Approximate values from a learned model for known or invented materials (not calculations).

formula & symmetry & functional & plasmonic quality −ε1/ε2 at 633 nm \\
\hline
NiSiGa & Fm-3m & ML-DFT-r2SCAN & 0.04 \\